Calculated results with some random noise added

## monoclinic HfO2 (P21/c), substitutional Sn on the Hf site with substitutional N on the O site as its nearest neighbour
approximate HSE06 results
remark: some electrons of N_O–Sn_Hf(-3) may be the host's own
binding energy of the complex formed via N_O(-1) + Sn_Hf(-2) → N_O–Sn_Hf(-3): -1.09 eV

## Hf0.5Zr0.5O2 in hafnia's polar orthorhombic form, with Hf and Zr in alternate (001) planes, La_Hf-Sc_Hf complex
approximate HSE06 results
remark: the host may rearrange around La_Hf–Sc_Hf(0)
neutral-state association energy: 1.21 eV